# A fitted model's guesses for known or invented materials

With ML-r2SCAN+rVV10, we obtain for monolayer WSi₂N₄/Nb₂CS₂ an unrelaxed work of adhesion of 0.34 J/m².
Calculations on monolayer SnS₂/TaS₂ with ML-r2SCAN+rVV10 yield an unrelaxed work of adhesion of 0.24 J/m².
With ML-r2SCAN+rVV10, we obtain for monolayer BiOCl/Os (0001) an unrelaxed work of adhesion of 0.46 J/m².
Calculations on monolayer HfSe2 on Al(100) with ML-r2SCAN+rVV10 yield an unrelaxed work of adhesion of 0.38 J/m².
Calculations on monolayer ZrS₃/Mg (10-10) with ML-r2SCAN+rVV10 yield an unrelaxed work of adhesion of 2.45 J/m².
Calculations on monolayer WSe2 on W(111) with ML-r2SCAN+rVV10 yield an unrelaxed work of adhesion of 1.34 J/m².
With ML-r2SCAN+rVV10, we obtain for monolayer InSe/Tl (10-10) an unrelaxed work of adhesion of 0.36 J/m².
Calculations on monolayer PdSe₂/Ti (0001) with ML-r2SCAN+rVV10 yield an unrelaxed work of adhesion of 5.81 J/m².
Calculations on monolayer PdSe₂/Ru (10-11) with ML-r2SCAN+rVV10 yield an unrelaxed work of adhesion of 4.43 J/m².
With ML-r2SCAN+rVV10, we obtain for monolayer ZrSe2 on Ti(10-11) an unrelaxed work of adhesion of 2.79 J/m².
With ML-r2SCAN+rVV10, we obtain for monolayer α-In2Se3 (tetrahedral In down) on VS2 an unrelaxed work of adhesion of 0.25 J/m².
Calculations on monolayer MoS₂/PdTe₂ with ML-r2SCAN+rVV10 yield an unrelaxed work of adhesion of 0.28 J/m².
With ML-r2SCAN+rVV10, we obtain for monolayer MoTe₂/ZrSiS an unrelaxed work of adhesion of 0.32 J/m².
With ML-r2SCAN+rVV10, we obtain for monolayer WSSe (S side down)/Al (110) an unrelaxed work of adhesion of 0.59 J/m².
Calculations on monolayer SnS₂/Co (0001) with ML-r2SCAN+rVV10 yield an unrelaxed work of adhesion of 3.56 J/m².
Calculations on monolayer Bi₂Te₃/As (0001) with ML-r2SCAN+rVV10 yield an unrelaxed work of adhesion of 0.28 J/m².
With ML-r2SCAN+rVV10, we obtain for monolayer TiS₃/Ti₂CCl₂ an unrelaxed work of adhesion of 0.28 J/m².
Calculations on monolayer PdSe₂/Pd (100) with ML-r2SCAN+rVV10 yield an unrelaxed work of adhesion of 1.92 J/m².
With ML-r2SCAN+rVV10, we obtain for monolayer phosphorene/TaN (100) an unrelaxed work of adhesion of 2.99 J/m².
Calculations on monolayer PtSe2 on Sc(10-10) with ML-r2SCAN+rVV10 yield an unrelaxed work of adhesion of 5.25 J/m².
With ML-r2SCAN+rVV10, we obtain for monolayer SnS/Re (10-10) an unrelaxed work of adhesion of 3.11 J/m².
With ML-r2SCAN+rVV10, we obtain for monolayer WSSe (Se side down)/HfTe₂ an unrelaxed work of adhesion of 0.27 J/m².
With ML-r2SCAN+rVV10, we obtain for monolayer SnO/Au (111) an unrelaxed work of adhesion of 1.12 J/m².
With ML-r2SCAN+rVV10, we obtain for monolayer h-BN/IrO₂ (110) an unrelaxed work of adhesion of 0.70 J/m².